Within ML-r²SCAN+rVV10 with HSE06 band edges, Sn vacancy in SnAs2 in Pbam (remark: further charges may be stable) is found to have a (0/-1) thermodynamic transition level above the valence band edge of 0.61 eV. Within ML-DD-RSH-CAM, F vacancy in LiTl2Rh3F12 in R-3m (remark: further charges may be stable) is found to have a (0/-1) thermodynamic transition level above the valence band edge of 4.00 eV.